1. LaSb₂O₆ in P3̄m1: ML-r2SCAN shear modulus 52 GPa